{"compound": "Sc3Pd12Sn", "space_group": "P4/mmm, No. 123", "method": "ML-r2SCAN meta-GGA", "shear modulus [GPa]": 60}